Rough figures, taken from calculations and perturbed at random.

Estimated ΔEc (LaPO4 minus 4H-SiC) for amorphous LaPO4 on 4H-SiC (remark: a learned potential made the glass; this method failed a lab check: barrier for electrons) (approximate r2SCAN with hybrid band edges): 2.5 eV.
We consider P substituting for Si in atomic layer 1 (site 1, coordinated by 1 Ti, 1 Ge and 2 Si) in sample 3 of an amorphous Ti0.50(Si,Ge)0.50 contact on Si0.5Ge0.5, for which the approximate r2SCAN (VASP, unrelaxed, cutoff ev: 500, datasets: semicore) ΔE_seg (bulk reference) is -1.4 eV.
According to approximate r2SCAN, the metastable trap level Et − Ev (2+/+) for the Y–Y complex (Y_Sn–Y_Sn) in alpha-tin(II) oxide equals about 0.42 eV.
For the interfacial segregation energy (Si bulk reference) of N substituting for Ge or Si at the Si0.5Ge0.5/Si(001) heterointerface (incorporated dose: 1.69x10^14 at/cm2) (remark: another sort of site lies lower; the alloy is an ordered stand-in), approximate r2SCAN yields -0.17 eV.
For PdS2 monolayer on a Ti(0001) electrode (remark: the sheet didn't stay whole; this method failed a lab check: a barrier's change between two contacts, against spectra), the ΦBn at the approximate r2SCAN+rVV10 with HSE06 band edges level of theory is 1.66 eV.
In the case of the C–O complex (C_Si–O_C) in 4H-carborundum, the E_bind for C_Si⁰ + O_C⁰ ⇌ (C_Si-O_C)⁰ (positive means attraction) from approximate HSE06 is about 1.79 eV.
In approximate r2SCAN, the ΔE_seg (Si0.5Ge0.5 bulk → interface) associated with Mg substituting for Ge or Si at the interface between Si0.5Ge0.5 and the Ge(001) substrate (incorporated dose: 0.78x10^14 at/cm2) (remark: the alloy is an ordered stand-in) is -0.4 eV.
Our approximate HSE06 estimate of the energy at the top of the highest solute-atom jump for migration of the B_In–V_In pair in zinc blende indium monophosphide (q = -3) is about 3.07 eV.
The approximate HSE06 with spin–orbit coupling result for the barrier height for electrons going from In0.25Ga0.75As0.0625Sb0.9375 to GaSb of the In0.25Ga0.75As0.0625Sb0.9375/GaSb heterojunction, pseudomorphic on AlSb(001) is 0.25 eV.
In the approximate r2SCAN (VASP, relaxed) description of Al substituting for Si in plane 3 (site 1, 4 Si neighbors) at the a-Ti0.50Si0.50/Si interface, sample 14, the ΔE_seg (bulk reference) is about -1.36 eV.
